Machine-learning estimates, not calculations

WB (001) on a PbBr2 (101) substrate was studied in ML-r2SCAN+rVV10 (remark: this method failed a lab check: work of separation), where its work per unit area to separate the interface into two free surfaces equals 0.64 J m⁻².

Nb3B4 (101) on a Ba2ZnAs2 (110) substrate was studied in ML-r2SCAN+rVV10 (remark: this method failed a lab check: work of separation), where its work per unit area to separate the interface into two free surfaces equals 1.85 J m⁻².

Within ML-r2SCAN+rVV10, P63mc GaN(10-10) on Cmc21 Bi2SiO5(110) is found to have a work per unit area to separate the interface into two free surfaces of 1.65 J m⁻².

the Ga2O3 (100) (β-gallia structure)–Ni (111) interface was studied in ML-r2SCAN+rVV10 (remark: this method failed a lab check: a work of adhesion's change between two substrates), where its reversible work per unit area to separate the interface into two free surfaces equals 1.25 J m⁻².

Within ML-r2SCAN+rVV10, NbTe4 (110) on a SnO (001) substrate (remark: this method failed a lab check: work of separation) is found to have a work per unit area to separate the interface into two free surfaces of 0.23 J m⁻².

Within ML-r2SCAN+rVV10, PdCoO2 (0001) on a Ta (110) substrate is found to have a work per unit area to separate the interface into two free surfaces of 6.16 J m⁻².

Within ML-r2SCAN+rVV10, Pd(001) on SrO-ended SrTiO3(001) (cubic perovskite structure) (remark: this method failed a lab check: a work of adhesion's change between two substrates) is found to have a reversible work per unit area to separate the interface into two free surfaces of 1.18 J m⁻².

Within ML-r2SCAN+rVV10, tetragonal GeO2 (110) on a HgCdO2 (11-1) substrate is found to have a work per unit area to separate the interface into two free surfaces of 1.2 J m⁻².